## Tm2CrO6 (P212121)
ML-DFT-r2SCAN results
shear modulus: 52 GPa

## a-SiZrAlOx (Si:Zr:Al = 61:21:18)
ML-DFT-r2SCAN results
remark: a learned potential made the glass
static dielectric constant: 6.53

## V5MoIr6 (P-62m)
ML-DFT-r2SCAN results
resistivity at 300 K: 29.3 μΩ cm

## GaP₃N₆ (P1̄), (1 1̄ 0) surface
ML-DFT-r2SCAN results
surface energy: 1.32 J/m²